orthorhombic Sr2ZnSbAs (space group Cmc21), substitutional palladium on the zinc site (Pd_Zn) by ML-HSE06 (remark: further charges may be stable) => transition level above valence band (0/-1) 0.24 eV
tetragonal Sc5Si4(210) slab (space group P41212) by ML-r2SCAN => work function 3.63 eV
monoclinic Y2B2C3 (space group C2/m) by ML-r2SCAN => formation energy -0.52 eV per atom
orthorhombic LaNiZn (space group Cmcm), interchange of one Zn atom and one Ni atom, charge: 0 by ML-r2SCAN => energy to exchange two nearby atoms 0.63 eV
orthorhombic ordered AlAs0.25P0.75 (space group Amm2) by ML-r²SCAN+rVV10 => mean lattice thermal conductivity with one isotope of each element at 300 K by the Boltzmann equation in r2SCAN 53 W/(m K)
amorphous TiFeN (atomic ratio Ti:Fe:N = 14:6:80) by ML-r2SCAN (remark: a learned potential made the glass) => density 3.87 g/cm³
VAl12 (space group P63/m) by ML-r2SCAN => plasma frequency 4.31 eV
rhombohedral GaSn (space group R-3m) by ML-r2SCAN => shear modulus 22.5 GPa
hexagonal Sr3Zn2Al4 (space group P-6m2) by ML-r2SCAN => formation energy -0.26 eV per atom
monoclinic Yb2TePt2S6 (space group P21/c) by ML-r²SCAN+rVV10 => estimated band gap 0.00 eV
orthorhombic AgHgSeCl (space group Pmma), Ag_i diffusion, ion charge: 1, path: the easiest by ML-HSE06 on a learned potential's paths => migration barrier 0.06 eV
Hf2RuOs (space group Fm-3m), (110) surface by an ML model of the study of adsorption in HSE06+D4 (starting from r²SCAN's structures) => adsorption energy of H by HSE06+D4 -1.41 eV
two-layer Zr2PTe2 slab by ML-r²SCAN+rVV10 (remark: this method failed a lab check) => work of separation 0.361 J/m²
amorphous Ta–Mg–Y–O–N (18.7 at.% Ta, 17.5 at.% Mg, 4.5 at.% Y, 35.6 at.% O and 23.7 at.% N) by an ML model of a learned potential => density 6.09 g/cm³
orthorhombic TcP3(100) covered by hexagonal Nb2AlC(0001) by ML-r²SCAN+rVV10 with HSE06 band edges (remark: this method failed a lab check) => electron barrier 0.22 eV
monoclinic KTl5Ag4Te10 (space group C2/m) by ML-r²SCAN+rVV10 => formation energy -0.24 eV per atom
amorphous As3SbSe6 by ML-r²SCAN+D3 (remark: a learned potential made the glass) => estimated gap without tail states 1.61 eV
MnScGaS4 (space group Pnma), (100) surface, from the bulk band edges by ML-HSE06 => ionization energy 6.96 eV
orthorhombic W3MgIn (space group Cmcm), W_i diffusion, path: the easiest by ML-r²SCAN on a learned potential's paths => migration barrier 0.76 eV
Ni3S (space group P42/n) by ML-r2SCAN => bulk modulus 179 GPa
orthorhombic Al2Cd8Ga6Te5Se15 (space group Fmmm) by ML-HSE06 => estimated band gap 1.67 eV
orthorhombic CoNi2Ge3(103) slab (space group Pnma) by ML-r2SCAN => work function 4.67 eV
hexagonal NbN(10-10) on a tetragonal Ag2BaGeS4(001) substrate by ML-r²SCAN+rVV10 (remark: this method failed a lab check) => work of separation 0.50 J/m²
amorphous Si50Y34La16 oxynitride with 36% N by an ML model of a learned potential => density 4.39 g/cm³